Estimates, from a fitted model

Each compound, then its ML-estimated bulk modulus [GPa]
Zn0.8Fe0.2Se 60
HoPdRu2N 200
Nd2SrGd2O7 125
Al0.23In0.02Ga0.75N0.6Sb0.4 106
Nd2CuTe4 52
GeLi2MnO5 101
TaNbBi2O8 105
Al4Cr3GaO12 228
WO0.48Se1.52 58
Cd2Ir2O7 200
Ti3Al0.935Ir0.165C1.8 [P6_3/mmc, No. 194] 172
Ce21Sn40 [P31m, No. 157] 59
Ge(Mo3S4)2 85
Eu2InKO11S2 73
AuSeF 34.8
Cs6InRe3F21 22.4
Sr4Sc4Zn3PtO15 146
ErHg3AsS7 42.3
Na2PdO2 72
HfK2S3 [P2_1/m, No. 11] 26.0
KNdH4 28.5
V1.3Ru0.7 234
HIn3 37.8
YCo2B2C 192